Rough figures, taken from calculations and perturbed at random.

The short answer is that the approximate r²SCAN+rVV10 with HSE06 band edges conduction offset (film less substrate) for La2SiO5(10-1) (P21/c) with an InF3(10-14) (R-3c) overlayer is about -2.4 eV.
Estimated segregation energy (from the interior of Ge) for Al_Ge or Al_Si at the Ge/Si(001) interface (1.69 × 10¹⁴ atoms per square centimeter) (approximate HSE): about 0.10 eV.
For the electron barrier from the lower sheet into the upper for HfS2/ZrS2 bilayer, the approximate r²SCAN+rVV10 with HSE06 band edges value is 0.34 eV.
[approximate r²SCAN] The free energy of segregation to grain boundaries for the Al impurity in Cu at T = 850 K is about -0.11 eV.
Method: approximate HSE; property: metastable transition level below conduction band (0/-1); structure: interstitial Cu in α-Al2O3 (R-3c) (remark: the host may rearrange around Cu_i(-1)); value: about 1.25 eV.
With approximate r²SCAN, the vacancy formation energy for migration of the Mg_Ir–Va_Ir pair in Ir is about 1.60 eV.
Within approximate HSE, the metastable transition level below conduction band (+1/0) for the germanium–chlorine complex (Ge_Zr–Cl_O) in monoclinic ZrO2 (P21/c, #14) comes to 1.44 eV.
Density functional theory with approximate r²SCAN with HSE06 band edges puts the electron barrier for GaN(10-10) with a VSb2 overlayer (remark: this method failed its lab check) at 0.4 eV.
Our approximate HSE estimate of the binding energy (positive if they attract) (between neutral defects) for N on O's site next to Sc on Hf's site in monoclinic HfO2 (P21/c) is 1.26 eV.
The predicted segregation energy (from the interior of Al0.5Ga0.5As) for Fe in place of Al or Ga at the interface of Al0.5Ga0.5As on GaAs(001) (1.56×10¹⁴ per cm²), using approximate HSE, is about 0.01 eV.
The entry for ZrGeO4(001) (I41/a) with a HfZrO4(001) (P21) [ferroelectric hafnia (100)] overlayer records the approximate r²SCAN+rVV10 with HSE06 band edges conduction offset (film less substrate) as 0.12 eV.
Approximate HSE binding energy (positive if they attract) (between neutral defects) for the vacancy–titanium complex (Va_Si–Ti_Si) in β-Si3N4 (remark: Ti_Si–v_Si(0) can rearrange into a lower defect; the host may rearrange around Ti_Si–v_Si(0); Ti_Si–v_Si can rearrange into a lower defect; v_Si can rearrange into a lower defect): about 1.1 eV.
The approximate r²SCAN upper bound on the migration barrier (within the (0 1 0) plane) for diffusion of interstitial indium in polar orthorhombic HfO2 (3+ charge state) (remark: r2SCAN's barrier changed by +0.53 eV from the smaller supercell to the larger, so it may not be converged in the cell's size) is about 2.21 eV.
If approximate r²SCAN is used for diffusion of interstitial sulfur in rhombohedral YOF (2- charge state) (remark: In r2SCAN a form with the displaced host atom further from the guest, or the host further rearranged, lies up to 0.2 eV below the lowest compact form), the resulting upper bound on the migration barrier (in all three dimensions) is 2.34 eV.
The predicted upper bound on the migration barrier (within the (2 0 -1) plane) for diffusion of interstitial sulfur in θ-Al2O3 (neutral charge state), using approximate r²SCAN, is 2.63 eV.
Next is Si(001) with a Zr3Si2 overlayer, with Sc segregation (remark: this method failed its lab check), where approximate r²SCAN with HSE06 band edges puts the electron barrier at about 0.33 eV.
Based on approximate r²SCAN+rVV10 with HSE06 band edges, the conduction offset (film less substrate) for AlInP2(100) (P-4m2) [zincblende (110)] with a SnSe(100) (Pnma) overlayer is estimated at about -0.72 eV.
